These calculated values have been blurred a little, so none is exact

According to approximate HSE06, Ca at a site normally held by Ga next to Al at a site normally held by Ga in β-Ga2O3 has a depth of the 0/-1 level below the CBM of 3.17 eV.